Rough figures, taken from calculations and perturbed at random

{"formula": "4H-SiC", "case": "N substitutional on C complexed with a C-site vacancy (NC–VC)", "xc": "approximate hybrid DFT (HSE06)", "binding energy (positive if they attract) (N_C(+1) + v_C(0) → N_C–v_C(+1)) [eV]": -0.28}
{"formula": "monoclinic ZrO2", "sg": "#14", "case": "La substitutional on Zr complexed with the H interstitial (La_Zr–H_i)", "xc": "approximate hybrid DFT (HSE06)", "binding energy (positive if they attract) (Fermi level at mid-gap) [eV]": 0.29}
{"formula": "HfO2", "sg": "Pca21", "case": "C on O's site next to F on O's site", "xc": "approximate hybrid DFT (HSE06)", "binding energy (positive if they attract) (between neutral defects) [eV]": 3.31}
{"formula": "HfZrO4", "sg": "#7", "case": "Si substitutional on Hf complexed with an O self-interstitial (Si_Hf–O_i), ordered alloy structure", "xc": "approximate hybrid DFT (HSE06)", "binding energy (positive if they attract) (between neutral defects) [eV]": 1.2}
{"formula": "c-Si", "case": "substitutional Ge complexed with substitutional Sb (GeSi–SbSi)", "xc": "approximate hybrid DFT (HSE06)", "binding energy (positive if they attract) (Fermi level at mid-gap) [eV]": 0}
{"formula": "wurtzite GaN", "sg": "#186", "case": "As substitutional on N complexed with a B substitutional on Ga (AsN–BGa)", "xc": "approximate hybrid DFT (HSE06)", "binding energy (positive if they attract) (As_N(+1) + B_Ga(+1) → As_N–B_Ga(+2)) [eV]": 1.84}